Rough figures, taken from calculations and perturbed at random.

Note on PtSi on Si(110), with segregated Ir (remark: this method failed its lab check): p-type barrier height with approximate r²SCAN with HSE06 band edges is 0.2 eV.
For Mn migration by the interstitial mechanism in ZrO2 (P21/c, monoclinic, charge +2, unpaired electrons: 3) (remark: If the spin changes on the way, to 5 unpaired electrons, the barrier in r2SCAN could be as low as 2.84 eV; If the spin changes on the way, to 5 unpaired electrons, the barrier in HSE06 could be as low as 2.46 eV), the [1 0 1] migration barrier at the approximate r2SCAN level of theory is 3.5 eV.
Using approximate r²SCAN+rVV10 with HSE06 band edges, we find that the n-type barrier height for the Ir (111)–CaO (110) (rock salt structure) interface is 2.8 eV.
For a system consisting of a F–Ba defect pair (F_O–Ba_Hf) in m-HfO2, the approximate r2SCAN lowest energy found at a separation of 3.92 Å relative to the nearest-neighbor pair (charge state -1) is 0.5 eV.
Property: ΔEc (Ho0.9Zr0.1O1.13N0.28 relative to GaN); system: a Ho0.9Zr0.1O1.13N0.28/GaN gate stack (remark: a learned potential made the glass; this method failed a lab check: barrier for electrons; 4f levels left out); approximate r²SCAN with hybrid band edges value: about 1.13 eV.
Q: What is the approximate r²SCAN+rVV10 with HSE06 band edges valence band offset ΔEv (positive if lower in LiCoO2) for the BaAgSb (0001)/LiCoO2 (0001) interface? A: 3.23 eV.
Evaluating the metastable (+2/+1) thermodynamic transition level above the valence band edge for a H–vacancy defect pair (H_i–V_N) in hexagonal BN with approximate r2SCAN gives 0.9 eV.
Evaluating the pair binding energy (neutral defects, > 0 is attractive) for a H–Se defect pair (H_i–Se_As) in zinc-blende GaAs (F-43m) with approximate HSE06 gives 1.94 eV.
Note that the approximate HSE06 barrier to long-range migration in three dimensions for vacancy-assisted diffusion of substitutional O on Si sites in 3C-SiC (F-43m, charge state 0, unpaired electrons: 2) (remark: The search reached its limit of time before it had tried every likely hop, so a lower path is likelier than usual; In r2SCAN the search met a form with two or more host atoms on other elements' sites, 4.7 eV under the path's top; The r2SCAN search in 128 sites also met a path whose top is at only about 6.1 eV; If the spin changes on the way, to 0 unpaired electrons, the barrier in r2SCAN could be as low as 4.90 eV, or lower if opposite spins part; If the spin changes on the way, to 0 unpaired electrons, the barrier in HSE06 could be as low as 5.23 eV, or lower if opposite spins part; In r2SCAN, in the smaller cell, this record's own spin lies at only 5.03 eV at the highest saddle of the path with 0 unpaired electrons) is about 6.85 eV.
In approximate r2SCAN, the segregation energy from bulk Si associated with P_Ge or P_Si at the Si0.5Ge0.5/Si(001) interface (at a coverage of 0.84 × 10¹⁴ atoms cm⁻²) (remark: the alloy is an ordered stand-in) is about 0.0 eV.
We report the approximate r²SCAN+rVV10 interfacial work of separation for the Ag (001)–HfO2 (110) (polar orthorhombic hafnia structure) interface (remark: this method failed a lab check: a work of adhesion's change between two substrates) as 1.75 J m⁻².
The value we adopt for the approximate HSE06 pair binding energy (neutral defects, > 0 is attractive) of B on Ge's site next to P on Ge's site in zinc-blende SiGe (F-43m, an ordered alloy) is 1.51 eV.
Our approximate HSE06 estimate of the metastable (−2/−3) thermodynamic transition level below the conduction band edge for a H–Sr defect pair (H_i–Sr_Zr) in monoclinic ZrO2 is about 1.5 eV.
Within the approximate PBE0 approximation, the pair binding energy ((C_N-P_Si)^{+1} from C_N^{0} + P_Si^{+1}, > 0 is attractive) for a P–C defect pair (P_Si–C_N) in sinoite (Si2N2O) takes the value about 0.4 eV.
Using approximate HSE06, we find that the highest saddle-point energy for solute jumps for vacancy-assisted diffusion of substitutional Sc on Al sites in wurtzite AlN (P63mc, charge state -3) is 1.4 eV.
